Values estimated by a neural network for known or invented materials (not calculations).

With ML-r2SCAN, we obtain for melt-quenched amorphous Te₅₄Ni₃₅N₁₁ (ρ = 2.288 g/cm³) (remark: a learned potential made the glass) a total dielectric constant (electronic + ionic) of 23.4.

Calculations on melt-quenched amorphous Zr₀.₇₂Te₀.₁₅Mg₀.₁₃O₁.₇₀₇N₀.₁₀₉ with ML-r2SCAN (remark: a learned potential made the glass) yield a total dielectric constant (electronic + ionic) of 21.8.

With ML-r2SCAN, we obtain for amorphous Zr90Si6Se4 oxide (remark: a learned potential made the glass) a total dielectric constant (electronic + ionic) of 22.1.

Calculations on melt-quenched amorphous 82.1TiO₂-8.7Ta₂O₅-6.9La₂O₃-2.3ZrO₂ (mol%) with ML-r2SCAN (remark: a learned potential made the glass) yield a total dielectric constant (electronic + ionic) of 28.6.

With ML-r2SCAN, we obtain for melt-quenched amorphous Sb₃₅P₆₅ (remark: a learned potential made the glass) a total dielectric constant (electronic + ionic) of 24.9.

Calculations on melt-quenched amorphous 36.4GeO₂-17.5In₂O₃-33.8ZnO-12.3Ga₂O₃ (mol%) with ML-r2SCAN (remark: a learned potential made the glass) yield a total dielectric constant (electronic + ionic) of 12.2.

With ML-r2SCAN, we obtain for amorphous Ta94Te6 oxide (remark: a learned potential made the glass) a total dielectric constant (electronic + ionic) of 19.5.

With ML-r2SCAN, we obtain for melt-quenched amorphous 23.5In₂O₃-34.6ZnO-23.5ZrO₂-18.5SiO₂ (mol%) (remark: a learned potential made the glass) a total dielectric constant (electronic + ionic) of 14.9.